# Output of a DFT surrogate for materials that may not exist (not calculations)

With ML-HSE06, we obtain for a N self-interstitial in Sr₃BN₃ (space group Iba2) (remark: further charges may be stable) a (+/0) thermodynamic transition level above the valence band edge of 0.60 eV.

With ML-r2SCAN, we obtain for CsLuMo₂O₈ (cesium lutetium molybdenum oxide) (space group P3̄m1) an effective mass of electrons of 1.71 m_0.

Calculations on EuSi2 on AlN(000-1) with ML-r2SCAN with HSE06 band edges (remark: this method failed a lab check) yield an Ec − EF at the interface of 2.76 eV.

With ML-r2SCAN with HSE06 band edges, we obtain for a substitutional Al impurity at the Hf site in ferroelectric orthorhombic hafnium oxide (in the growth that favours it most) (remark: further charges may be stable) a midgap formation energy of 0.87 eV.

Calculations on Cu16SnGeTe6S6 (space group Pna21) with ML-r2SCAN yield a hole effective mass of 0.92 m_0.

Calculations on KRb₇Mn₄Te₁₂ (potassium rubidium manganese telluride) (space group Immm) with ML-r2SCAN+rVV10 yield an incompressibility of 18.3 GPa.

With ML-r2SCAN, we obtain for amorphous Y55La26Zr19 oxide (remark: a learned potential made the glass) a low-frequency dielectric constant of 21.5.

Calculations on P-4m2 AlInP2(001) [zincblende (100)] on P63/mmc MoS2(0001), fit 2 with ML-r2SCAN+rVV10 with HSE06 band edges yield a valence-band offset (film minus the substrate) of 0.57 eV.

Calculations on the (001) surface of Sr₄BaSi₂Se₄ (space group P2₁/m) with ML-r2SCAN+rVV10 yield an IP of 3.27 eV.

With ML-r2SCAN, we obtain for MoTe₃O₁₂ (space group R3̄) a modulus of rigidity of 108 GPa.

With ML-r2SCAN+rVV10, we obtain for a trinickel phosphide (110)/cadmium fluoride (111) junction (remark: this method failed a lab check) a W_sep of 0.81 J/m^2.

Calculations on Ag₂Mg₂Se₃ (silver magnesium selenide) (space group I4̄m2) with ML-r2SCAN+rVV10 yield an estimated band-gap energy of 1.13 eV.